Estimated by a model fitted to DFT

ML-predicted HSE06 predicts that La in place of one Hf atom paired with an extra, interstitial Li atom in ferroelectric orthorhombic HfO2 has an energy lowering upon pairing, La_Hf(0) + Li_i(+1) → La_Hf–Li_i(+1) of 0.17 eV.